Learned estimates of DFT results for possibly hypothetical materials

When Hf2Cu on Ge(111) is calculated with ML-r²SCAN with HSE06 band edges (remark: this method failed a lab check), the electron barrier is 0.47 eV.
We ran ML-DFT (r2SCAN) on the (010) surface plane of ZnGaInAs$_{2}$Se (Pmn2$_{1}$) and found that its ionization potential is 5.08 eV.
When calomel (HgCl) is calculated with ML-r²SCAN+rVV10, the hole mass is 1.01 m_e.
When the (100) surface plane of thulium hafnium nitride TmHfN$_{2}$ (I4$_{1}$/amd) is calculated with ML-DFT (r2SCAN), the work function is 1.66 eV.
When the yttrium thorium ruthenium sulfide YTh$_{13}$RuS$_{13}$ (P4/mmm) is calculated with ML-r²SCAN+rVV10, the bulk modulus is 117 GPa.
When cubic AlAs(111)A on top of monoclinic Ga$_{2}$S$_{3}$(010) is calculated with ML-r²SCAN+rVV10 (remark: this method failed a lab check), the work of separation is 1.37 J/m².
We ran ML-r²SCAN+rVV10 on amorphous Ge14Sn59Te27 (remark: a learned potential made the glass) and found that its Young's modulus is 37.4 GPa.
We ran ML-DFT (r2SCAN) on the indium nickel tin phosphide InNi$_{4}$Sn$_{12}$P (Cmcm) and found that its shear modulus is 27.1 GPa.